Estimated by a model fitted to DFT

Calculations on cubic CrN(100) covered by tetragonal AgIn5Se8(001) with ML-r2SCAN+rVV10 yield a work of separation of 0.79 J/m². Calculations on cubic InAs(100) covered by cubic InP(110) with ML-r2SCAN+rVV10 yield a work of separation of 1.04 J/m². Calculations on orthorhombic RuSb2(010) covered by wurtz-stannite Cu2MgSiS4(110) with ML-r2SCAN+rVV10 yield a work of separation of 0.46 J/m². Calculations on tetragonal Ta2Se(001) covered by fcc Co(110) with ML-r2SCAN+rVV10 yield a work of separation of 1.29 J/m². With ML-r2SCAN+rVV10, we obtain for orthorhombic Au2O3(010) covered by rhombohedral RbErS2(0001) a work of separation of 0.72 J/m². Calculations on B2 TbMg(100) covered by oP10-CrB4(101) with ML-r2SCAN+rVV10 yield a work of separation of 3.71 J/m². Calculations on orthorhombic ZrPtGe(001) covered by L10 NbIr(110) with ML-r2SCAN+rVV10 yield a work of separation of 4.23 J/m². With ML-r2SCAN+rVV10, we obtain for α-BiTaO4(010) covered by hexagonal AlN(11-20) a work of separation of 1.79 J/m². Calculations on tetragonal Nb21S8(110) covered by hcp Er(10-10) with ML-r2SCAN+rVV10 yield a work of separation of 3.13 J/m². Calculations on cubic Li3Sb(110) covered by bcc Na(110) with ML-r2SCAN+rVV10 (remark: this method failed a lab check: work of separation) yield a work of separation of 0.59 J/m². With ML-r2SCAN+rVV10, we obtain for tetragonal K2PtCl4(201) covered by β′-NbRu(110) (remark: this method failed a lab check: work of separation) a work of separation of 1.11 J/m². Calculations on P42/n Hf3Ge(100) on Pm-3m K3OI(110) with ML-r2SCAN+rVV10 (remark: this method failed a lab check: work of separation) yield a work of separation of 0.94 J/m². With ML-r2SCAN+rVV10, we obtain for NaCl-type TbTe(100) covered by TaN(11-20) [P-62m] a work of separation of 1.58 J/m². Calculations on tetragonal YSi2(001) covered by orthorhombic CuTe(001) with ML-r2SCAN+rVV10 yield a work of separation of 0.44 J/m². With ML-r2SCAN+rVV10, we obtain for monoclinic Ni3Sn4(100) covered by α-V3S(100) a work of separation of 3 J/m². With ML-r2SCAN+rVV10, we obtain for tetragonal ZnF2(100) covered by orthorhombic Ag3Sn(001) (remark: this method failed a lab check: work of separation) a work of separation of 0.51 J/m².